Pd8Zn2Sb (space group C2/m), (51-1) surface | an ML model of the study of adsorption in HSE06 (starting from r2SCAN's structures) | HSE06-calculated sulfur adsorption energy ΔE_S -1.18 eV
monoclinic Ba₉Al₄As₄₃P₃ (space group Pm), temperature: 300 | ML-r2SCAN+rVV10 | direction-averaged phonon thermal conductivity of the isotopically pure crystal at 300 K from the Boltzmann transport equation with r2SCAN 0.70 W/(m K)
GaP₀.₀₆₂₅As₀.₉₃₇₅/Al₀.₂₅Ga₀.₇₅As₀.₃₇₅P₀.₆₂₅ interface on InP(001) | ML-HSE06 with spin–orbit coupling (remark: this method failed a lab check) | band offset CBM(second layer) − CBM(first layer) 0.26 eV
a-Y₀.₇Hf₀.₃O₁.₆₅/GaN insulator-semiconductor interface | ML-r2SCAN with hybrid band edges (remark: a learned potential made the glass; this method failed a lab check) | ΔE_c (barrier for electrons) 1.56 eV
glassy Si₃₁.₃Zn₄.₁B₄.₁Ta₁.₆O₂₂.₃N₃₆.₅ | ML-r2SCAN with HSE06's shift (remark: a learned potential made the glass; this method failed a lab check) | predicted Tauc-plot optical bandgap 4.10 eV
GeS monolayer supported on Al(110) | ML-r2SCAN+rVV10 with HSE06 band edges (remark: this method failed a lab check) | Φ_Bn 0.88 eV
trigonal Ba₃Ta₂Te₂Se₆ (space group P3) | ML-DFT-HSE06 | predicted band gap 0.89 eV
glassy Si₁₈.₈Al₁₀.₈Y₇.₆Ti₂.₈O₃₈.₄N₂₁.₆ | an ML model of a learned potential | volumetric mass density 3.39 g/cm^3
rhombohedral YAg₃GaTi₃O₁₂ (space group R3̄), (022̄1) surface plane | ML-DFT-r2SCAN | surface energy γ 1.04 J/m^2
melt-quenched amorphous cobalt-iron-boron (45 at.% Co, 19 at.% Fe and 36 at.% B) | ML-DFT-r2SCAN (remark: a learned potential made the glass) | formation energy per atom -0.04 eV/atom
Cd2SnSiP4 (space group I-4), Y on Cd's site | ML-DFT-HSE06 (remark: further charges may be stable) | donor level (0/+1) above E_v 1.84 eV
orthorhombic TlCaReO₅ (space group Cmcm), Ca vacancy (VCa) | ML-r2SCAN with HSE06 band edges (remark: further charges may be stable) | acceptor level (−1/0) above E_v 1.00 eV
FeTe homobilayer | ML-r2SCAN+rVV10 (remark: this method failed a lab check) | interfacial work of separation 0.324 J/m^2
monoclinic stannic oxide (SnO₂) (space group P2₁/c), O vacancy (VO) | ML-DD-RSH-CAM (remark: further charges may be stable) | acceptor level (−1/0) above E_v 4.52 eV
monoclinic SrCa₆La (space group Cc), (001) surface plane | ML-RPBE | ΔE_ads(OOH) at the RPBE level 1.43 eV
triclinic C₄H₉Br₂AsO₂Pb₂ (space group P1̄) | ML-r2SCAN+rVV10 | enthalpy of formation -0.47 eV/atom